According to ML-HSE06, CuCrTiO4 (P31m) has an estimated band gap of 2.20 eV. At the ML model of the study of adsorption in HSE06+D4 (starting from r2SCAN+rVV10's structures) level, the (101) face of orthorhombic RbBaHf₆N₉ (Imm2, No. 44) shows an adsorption energy of CO by HSE06+D4 of -1.79 eV. According to ML-r2SCAN with HSE06's shift, a-Ta₀.₆Al₀.₄O₂.₁ (remark: a learned potential made the glass; this method failed a lab check) has an estimated Tauc gap of 4.85 eV. According to ML-r2SCAN+rVV10, a-H₂₁N₂₇O₆Si₄₆ (mass density 2.185 g cm⁻³) (remark: a learned potential made the glass) has a formation energy of -0.68 eV/atom. According to ML-r2SCAN, GdAgAs2O6 (P63/mmc) has an electronic permittivity by r2SCAN of 3.56. At the ML-r2SCAN+rVV10 level, a-Si₀.₅₆Al₀.₂₉Li₀.₁₅O₁.₆₃ (remark: a learned potential made the glass) shows a Young's modulus of 77 GPa. At the ML model of the study of adsorption in HSE06+D4 (starting from r2SCAN's structures) level, the (30-31) face of hexagonal Zr₃Co₁₁B₄ (P6/mmm, No. 191) shows an adsorption energy of CO by HSE06+D4 of -2.63 eV. According to ML-r2SCAN+rVV10, orthorhombic Ag₂CdSiTeS₃ (Pmn2₁, No. 31) has a formation energy of -0.44 eV/atom. According to ML-r2SCAN with HSE06 band edges, the V(C) defect in rhombohedral B₄C (R-3m, No. 166) (in the growth that favours it most) (remark: further charges may be stable) has a formation energy with Fermi level in mid gap of -0.05 eV. At the ML-r2SCAN level, amorphous P60H40 at 1.868 g/cm³ (remark: a learned potential made the glass) shows a static dielectric constant of 8.8. At the ML-HSE06 level, tetragonal Y₃Zn₂N₆ (I4/mmm, No. 139) shows an estimated band gap of 0.00 eV. According to ML-r2SCAN, scandium dissolved at low concentration in Mo has a heat of solution from its element of -0.13 eV. At the ML-r2SCAN level, the (102) surface of TiRhGe (Pnma) shows a work function of 4.18 eV. According to ML-r2SCAN, quasi-harmonic to first order, Ba4AsN (P2/m) has a mean linear thermal expansion at 300 K by r2SCAN of 16.3 10⁻⁶/K. According to ML-r2SCAN, rhombohedral LaLuHf₂N₄ (R-3m, No. 166) has a shear modulus of 147 GPa. At the ML-r2SCAN+rVV10 level, a two-layer Ni₂TlTe₃ slab (remark: this method failed a lab check) shows a work of separation of 0.492 J/m².